These notes report only estimates from a machine-learned model of what the named methods would give, not calculations or measurements. Some random noise has been added.

ML-predicted HSE | the P–Sr complex (P_O–Sr_Zn) in B4 zinc oxide | binding energy for neutral defects (energy cost of separating the pair) | -0.60 eV
ML-predicted HSE puts the binding energy of the complex for neutral pair from neutral constituents (> 0 is attractive) for vanadium on Ge's site next to interstitial Fe in diamond-cubic Ge (Fd-3m) at 1.5 eV.
This section concerns F$_{Ge}$-Sc$_{Si}$ in zinc-blende SiGe (long-range-ordered alloy), whose E$_b$ for neutral defects (positive means attraction) in ML-predicted HSE is 3.5 eV.
Based on ML-predicted r2SCAN+rVV10, the work of separation after relaxation for RuAl(110) deposited over 3/4 ML of hydrogen on WB(112) (remark: this method has passed no lab check, and failed one on pairs that react) is estimated at 2.4 J/m2.
With exchange and correlation described by ML-predicted r²SCAN, the segregation energy (energy change on moving the dopant from inside the semiconductor to its most stable interface site) for an extra cobalt atom between lattice sites at the interface of Ni3Si on Ge(110) (remark: an idealized interface) is -1.9 eV.
ML-predicted r2SCAN+rVV10 predicts the film-substrate work of separation (including relaxation, with the impurity remaining on the surface where it is more stable) for an interface holding chlorine at a coverage of 1/3 ML between Pd(111) and RuO2(100) (remark: this method has passed no lab check, and failed one on pairs that react) to be 0.90 J/m2.
The ML-predicted r²SCAN functional places the film-substrate work of separation (including relaxation, with the impurity remaining on the surface where it is more stable) for the Pd(111)-on-baddeleyite-structured HfO2(111) interface carrying magnesium at an areal density of 4.1 nm^-2 (remark: not checked against measurements) at 0.7 J/m2.
Within the ML-predicted r²SCAN approximation, the segregation energy (final minus initial energy as the dopant leaves the semiconductor interior for the best interface site) for nitrogen at an interstitial site at the Ni3Sb/Si(111) interface (remark: an idealized interface) takes the value -1.63 eV.
Question: For a single tantalum interstitial where WGe2 meets Si(100) (remark: an idealized interface), what is the bulk-to-interface transfer energy (dopant energy at the best interface site minus that in the semiconductor) in ML-predicted r²SCAN? Answer: about -2.3 eV.
The binding energy Eb for neutral pair from neutral constituents (positive means attraction) obtained with ML-predicted HSE for the complex formed by H at the Ge position and Se at the Si position (H_Ge–Se_Si) in zinc-blende SiGe (No. 216, atomically ordered alloy) is 2.6 eV.
Method: ML-predicted HSE; property: binding energy of the complex (positive means attraction) for neutral defects; structure: Be on Hf's site next to P on O's site in HfO2 (Pca21); value: 4.08 eV.
Density functional theory with ML-predicted r²SCAN puts the interfacial work of separation (both surfaces relaxed, impurity retained by the one that binds it more strongly) for Ir(111) on Pt-terminated PtCoO2(0001) with 1.0e15 atoms/cm² of aluminum trapped beneath the film (remark: not checked against measurements) at 4.85 J/m2.
In the case of CuZn(110) bonded to TaSi2(11-21) with 1.3e15 hydrogen atoms per square centimetre in between (remark: this method has passed no lab check, and failed one on pairs that react), the work of separation from ML-predicted r2SCAN+rVV10 is 1.29 J/m2.
Modelling the yttrium–hydrogen complex (YGe–HGe) in Ge with ML-predicted HSE, one finds that the binding energy of the complex (isolated defects minus complex) for neutral pair from neutral constituents is 2.59 eV.
System: Ge containing a single palladium interstitial attached to a monovacancy with two P substituted in its first shell; functional: ML-predicted HSE; interstitial binding energy (relative to the existing neutral cluster and a distant neutral interstitial, positive if bound): 3.1 eV.
Property: segregation energy (dopant energy at the best interface site minus that inside the semiconductor); system: an extra chromium atom between lattice sites placed at the AuGa-on-SiGe(100) interface (remark: an idealized interface); ML-predicted r²SCAN value: about -1.39 eV.
Result for the lithium–tungsten complex (Liᵢ–Wᵢ) in rutile germanium oxide, ML-predicted HSE level, binding energy (positive if they attract) (between neutral defects): 0.2 eV.
The value we adopt for the ML-predicted r2SCAN+rVV10 relaxed separation energy per unit area of Sn(100) on TaC(001) with 1.2e15 atoms/cm² of silicon between them (remark: this method has passed no lab check, and failed one on pairs that react) is about 1.30 J/m2.
